| Crystal | Space group | Method | Remark | Result |
|---|---|---|---|---|
| Si0.96875Ge0.03125/Ge0.96875Sn0.03125 on Ge(110) | - | ML-HSE06 + SOC | this method failed a lab check | hole barrier from the first layer into the second -0.62 eV |
| Zn2UO5 | C2/c | ML-r²SCAN | - | electron effective mass 24.8 m_e |